## Hg3Rb2S8Sn2 in P-1
ML-r²SCAN and r²SCAN+rVV10 results
highest polar longitudinal frequency: 386 cm-1

## Ba4Nb2O12W in R-3m, neutral V_W defect, W-rich growth conditions
ML-DFT-r2SCAN results
change of net moment: 0.40 μB